(La₂O₃)₀.₄₈₇(Al₂O₃)₀.₁₉₃(TeO₂)₀.₃₁₉ glass by ML-r2SCAN meta-GGA (remark: a learned potential made the glass) → estimated gap with tail states 3.39 eV
(MgO)₀.₅₄₇(Al₂O₃)₀.₂₁₃(Ta₂O₅)₀.₁₂(SiO₂)₀.₁₂ glass by ML-r2SCAN meta-GGA (remark: a learned potential made the glass) → estimated gap with tail states 4.06 eV
(Sc₂O₃)₀.₃₄₉(Ta₂O₅)₀.₂₉₄(Al₂O₃)₀.₁₉₃(SiO₂)₀.₁₆₅ glass by ML-HSE06 hybrid DFT (remark: a learned potential made the glass) → estimated gap with tail states 5.05 eV
(SiO₂)₀.₆₂₁(Y₂O₃)₀.₂₁₄(Ta₂O₅)₀.₁₆₆ glass by ML-r2SCAN meta-GGA (remark: a learned potential made the glass) → estimated gap with tail states 4.10 eV